K₂MgC₄N₄H₂₀ [I4₁/a, No. 88] | ML-HSE06 | birefringence Δn: 0.01
Au₂SrY₂ [P4/mbm, No. 127] | ML-r2SCAN | plasmonic quality factor −ε1/ε2 at 633 nm: 0.7
C₅H₃BrN₂S [P2₁/c, No. 14] | ML-r²SCAN+rVV10 shifted to the HSE06 gap | predicted offset of the absorption onset above the band gap: 0.07 eV
RbSb [P212121] | ML-r²SCAN+rVV10 | m*_DOS (electrons): 0.6 m0
PbTe(100)/IrF₃(0001) junction | ML-r²SCAN+rVV10 with HSE06 band edges | CBM of the film relative to the substrate: -2.0 eV
Ag₈Ga₂Zn [C2/m, No. 12] | ML-r2SCAN | V/N: 17 Å³/atom
CaCo₂Si₅ [Immm, No. 71] | ML-r2SCAN | Im ε_inter at ħω = 3 eV: 16
Ca₆ScTe₈ [Fm3̄m, No. 225] | ML-r²SCAN+rVV10 | L*: 49
FrRb5Br6 [C2/m] | ML-r²SCAN+rVV10 | predicted Eg (with SOC): 4.6 eV
Au₃GaLa₂Zn₄ [P4̄m2, No. 115] | ML-r2SCAN | SOC-corrected formation energy: -0.6 eV/atom
Pt3Ag2Ge4 [C2/m] | ML-r2SCAN | ρλ figure of merit along the worst transport axis: 25 ×10⁻¹⁶ Ω m²
AgF₁₂ScTlV [P4mm, No. 99] | ML-r²SCAN shifted to the HSE06 gap | lowest photon energy with direct absorption coefficient α_dir ≥ 10 μm⁻¹: 2.4 eV